Mo2CuLi2O8 (space group P-1) was studied in ML-DFT (r2SCAN), where its maximum ωLO(Γ) equals 950 cm⁻¹.
Within ML-r²SCAN+rVV10, LaGaO3 (100) (Pnma)/NaInSe2 (10-14) (R-3m) is found to have a shortest nearest-neighbour distance across the interface of 2.19 angstrom.
La3Sc3In3Pd3Pt4 (space group C222) was studied in ML-DFT (r2SCAN), where its θ_Debye equals 201 K.
Mn3Pd3In2 (space group Pmmm) was studied in ML-DFT (r2SCAN), where its Fermi-level density of states g(EF) in the presence of SOC equals 0.419 per eV per atom.